According to ML-r2SCAN+rVV10 with HSE06 band edges, SrCl₂(110) (Fm-3m) on top of NiFe₂O₄(100) (Imma) [spinel (110)] has a ΔE_v (film relative to the substrate) of -1.35 eV.
At the ML-HSE level, a (0001) slab of LiSr₄CeZn₄P₇ (R3m) (from the bulk band edges) shows an ionisation energy of 4.08 eV.
At the ML-r2SCAN+rVV10 level, LaCdAsTe (P-3m1) shows a modulus of rigidity of 15.3 GPa.
At the ML-r2SCAN with HSE06 band edges level, S_N in Hf₂N₂Se (P6₃/mmc) (under the most favorable growth conditions for the defect) (remark: further charges may be stable) shows a formation energy (E_F = E_g/2) of 1.53 eV.
At the ML-r²SCAN level, amorphous Te/Si-doped SnO₂ (16 cation % Te and 6 cation % Si) (remark: a learned potential made the glass) shows a static dielectric constant ε_0 of 14.4.
At the ML-r²SCAN level, Ba2PbBi2 (Immm) shows a plasma frequency of 2.83 eV.
At the ML-r2SCAN+rVV10 level, In(101) bonded to BaWO₄(101) (remark: this method failed a lab check) shows an interfacial work of separation of 0.40 J m⁻².
At the ML-r2SCAN+rVV10 level, K₂RbBa₃S₃F₃ (P4/nmm) shows a compression modulus of 37.8 GPa.
At the ML-r2SCAN+rVV10 level, monolayer PtS2 on Rh(110) shows an unrelaxed separation energy per unit area of 2.28 J m⁻².
At the ML-r²SCAN level, S solute in Pt at 750 K shows a GB segregation free energy of -1.17 eV.
According to ML-r2SCAN+rVV10 with HSE06 band edges, Fm-3m Cu(100) on I41/a NbO2(100) (remark: this method failed a lab check) has an n-type barrier height of 0.49 eV.
At the ML-r²SCAN level, neutral V_Si in La₂Si₃Mg₅ (Ibam) (silicon chemical potential at its upper limit) shows a formation energy E_f of 1.95 eV.
According to ML-GW (G0W0 from HSE06), Sm₃CoAuS₇O₄ (Cmc2₁) (remark: 4f levels left out) has an estimated E_g of 1.73 eV.
According to ML-RPBE, a (011) slab of pseudobrookite Fe₂TiO₅ has a RPBE ΔE_ads(*N) of 2.20 eV.
At the ML-r²SCAN level, a dilute Si solute in Pt (Fm-3m) shows a solution enthalpy referenced to the pure solute element of -1.40 eV.
According to ML-r2SCAN+rVV10, Co₃BTeSe₃S (P2) has a modulus of rigidity of 31.6 GPa.
At the ML-r2SCAN+rVV10 level, YOF(0001) (R-3m)/Y₆WO₁₂(11-20) (R-3) (remark: this method failed a lab check) shows an interfacial work of separation of 0.78 J m⁻².
At the ML-r2SCAN with HSE06's shift level, amorphous Ca62Mo38 oxynitride with 71% N (remark: a learned potential made the glass; this method failed a lab check) shows an estimated optical band gap E_g from the Tauc plot of 3.43 eV.
At the ML-r²SCAN level, ScIr₃B (Pm-3m) shows a formation energy of -0.71 eV per atom.
At the ML-HSE06+SOC level, the In₀.₆₂₅Ga₀.₃₇₅As₀.₃₁₂₅Sb₀.₆₈₇₅/AlSb heterojunction, strained to CdS (001) (remark: this method failed a lab check) shows a ΔE_c (second layer relative to the first layer) of 0.47 eV.
At the ML-GW (G0W0 from HSE06) level, Cu2HgBeCl4 (I-42m) shows an estimated E_g of 2.64 eV.
At the ML-HSE level, a (102) slab of Lu₃Ga₅O₁₂ (P4₂/mcm) (from the bulk band edges) shows an ionisation energy of 7.77 eV.
At the ML-DD-RSH-CAM level, Hᵢ in Sr₃WO₆ (P2₁/c) (remark: further charges may be stable) shows an acceptor ionization energy (-/0) of 5.51 eV.
According to ML-r²SCAN, C₁₆H₁₄CdN₄O₂Se₂ (P2₁/c) has a static ε_r of 4.66.
At the ML-r²SCAN level, a (0001) slab of NbVTe₄ (P-3m1) shows a WF of 4.95 eV.
At the ML-r2SCAN0 level, K₂Ge₄O₉ (P2₁2₁2₁) shows an optical dielectric constant of 2.60.
According to ML-DD-RSH-CAM, Mo_V in Ca₂V₂O₇ (C2/m) (remark: further charges may be stable) has a (0/+) thermodynamic transition level above the valence band edge of 4.59 eV.
At the ML-r2SCAN+rVV10 with HSE06 band edges level, Fm-3m NaCl(100) on I-42d CuInS2(101) shows a ΔE_v (film relative to the substrate) of -2.61 eV.
At the ML-r²SCAN level, LiHg2AlTe4 (P3121) shows an estimated E_g of 1.36 eV.
According to ML-r2SCAN+rVV10, amorphous tin aluminum indium oxide (Al/(Sn+Al+In) = 0.32, In/(Sn+Al+In) = 0.2) (remark: a learned potential made the glass) has an elastic modulus (E) of 135 GPa.
According to ML-HSE, RuPd2AsP (I4/mmm) has an estimated E_g of 0.00 eV.
According to ML-r²SCAN, a (10-1) slab of SnPbO₄ (C2) (from the bulk band edges) has an ionisation energy of 7.76 eV.